Estimates, from a fitted model

For each compound: ML-estimated room-temperature thermal conductivity [W m⁻¹ K⁻¹]; ML-estimated Hill shear modulus [GPa]
Tl$_9$BiO$_6$ (I4/mcm, no. 140), 0.74 12.1
BaP$_3$, 1.96 24.4
Zr$_{12}$Cr$_6$Sn, 3.67 41.7
GaSbSe3, 0.98 14.5
In$_2$Ru, 4.33 64
skutterudite Sb$_3$Ru, 5.0 58
LuSb12Os4, 2.44 58
TiCo$_{0.9}$Ni$_{0.1}$, 28.1 55
Br$_3$HgI$_2$Rb$_3$, 0.401 5.3
SbBr$_5$, 0.79 4.54
RhAsS$_4$, 7.4 25.3
Ba$_2$Ge$_2$WF$_{18}$, 1.09 16.3
Cd0.79Sr0.21F2 (Fm-3m), 1.61 30.9
Cu$_4$P$_2$S$_7$, 1.86 26.3
AgIn$_3$Sb$_2$S$_2$, 1.31 16.7
Mg$_2$Sn$_{0.12}$Si$_{0.88}$, 4.65 45.8
Hg$_2$GeTe$_4$ (I$\bar{4}$, no. 82), 0.67 15.1
Sr$_5$Al$_2$Ge$_6$, 2.73 31.9
Nb$_4$SiS$_4$ (Pbam, no. 55), 3.10 65
ZnSiP$_{0.17}$As$_{1.83}$, 9.1 46.0
Cs0.04K0.96Sn2InS6, 1.27 14.3
ZnBiPbFO3, 0.99 26.4
MgCd2Sb2, 1.27 16.4
SrMg$_2$As$_2$, 5.8 38.0
LiPrF$_4$, 3.71 34.2
AgBi$_{0.8}$Sb$_{0.2}$Te$_2$, 0.51 18.7
SrCoAgF$_5$, 0.97 23.8
KGaTe2, 1.27 11.9
YbMg$_2$As$_2$, 3.57 39.0
Yb2P3H3O9, 3.88 28.8
Sr$_4$ErAs$_3$O$_{10}$, 1.40 33.2
Cs$_{0.01}$K$_{0.99}$Cl (Fm$\bar{3}$m, no. 225), 5.4 9.2